Machine-learning estimates, not calculations

crystal	method	remark	separation work [J m-2]
Co2FeAl (100) [Fm-3m]/YSi (001) [Cmcm] junction	estimated r2SCAN+rVV10	-	3.55
Al (111) [Fm-3m]/Ac2O3 (0001) [P-3m1] junction	estimated r2SCAN+rVV10	this method failed a lab check: work of separation	1.14
Sr3SnO (100) [Pm-3m]/LiPb (11-20) [R-3m] junction	estimated r2SCAN+rVV10	-	1.15
CaWO4 (112) [I41/a]/NdCuS2 (001) [P21/c] junction	estimated r2SCAN+rVV10	-	1.12
P63/mmc NiSb(10-11) on Pnma NiSi(111)	estimated r2SCAN+rVV10	-	2.98
TaSi2 (10-11) [P6422]/InSb (110) [F-43m] junction	estimated r2SCAN+rVV10	this method failed a lab check: work of separation	1.41
Sr3V2O8 (01-12) [R-3m]/Cu3NbS4 (110) [P-43m] junction	estimated r2SCAN+rVV10	-	0.98
YPt2 (110) [Fd-3m]/Gd2Sn2O7 (110) [Fd-3m] junction	estimated r2SCAN+rVV10	this method failed a lab check: work of separation	2.16
Fm-3m SrS(100) on R-3m Ca2PI(10-14)	estimated r2SCAN+rVV10	-	1.03
Al (111) [Fm-3m]/TiSi (110) [Pnma] junction	estimated r2SCAN+rVV10	-	2.17
Fm-3m Co(100) on P4/mbm Mo3B2(100)	estimated r2SCAN+rVV10	-	4.71
Co2MnGa (100) [Fm-3m]/AlSb (100) [F-43m] junction	estimated r2SCAN+rVV10	this method failed a lab check: work of separation	2.78
ScNi2 (110) [Fd-3m]/SrAg5 (0001) [P6/mmm] junction	estimated r2SCAN+rVV10	-	2.6
Gd2BiO2 (101) [I4/mmm]/BiOF (001) [P4/nmm] junction	estimated r2SCAN+rVV10	this method failed a lab check: work of separation	1.12
TaAs (001) [I41md]/Y2Ti2O7 (110) [Fd-3m] junction	estimated r2SCAN+rVV10	this method failed a lab check: work of separation	1.7
Mo3Si (100) [Pm-3n]/TaIr3 (100) [Pm-3m] junction	estimated r2SCAN+rVV10	-	5.1
Nb3Pt (100) [Pm-3n]/ZnAs (100) [Pbca] junction	estimated r2SCAN+rVV10	this method failed a lab check: work of separation	3.16
TiB2 (10-11) [P6/mmm]/YIr2 (110) [Fd-3m] junction	estimated r2SCAN+rVV10	-	4.14
In (001) [I4/mmm]/Ti (0001) [P63/mmc] junction	estimated r2SCAN+rVV10	-	2.73
V3Ge (100) [Pm-3n]/NdCd (111) [Pm-3m] junction	estimated r2SCAN+rVV10	-	2.79
WN (10-10) [P-6m2]/V3Si (110) [Pm-3n] junction	estimated r2SCAN+rVV10	-	3.83
Cu3Au (100) [Pm-3m]/ZrRu (110) [Pm-3m] junction	estimated r2SCAN+rVV10	-	4.04
I41/amd Sn(110) on R-3 BaSnF6(01-12)	estimated r2SCAN+rVV10	this method failed a lab check: work of separation	0.65
P63/mmc Ti2AlN(0001) on Im-3m Ta(111)	estimated r2SCAN+rVV10	-	4.17